Estimated by a model fitted to DFT

{"compound": "FeNi(001)/CoB(001) interface", "method": "ML-predicted r²SCAN+rVV10", "work per unit area to separate the interface into two free surfaces [J/m^2]": 4.67}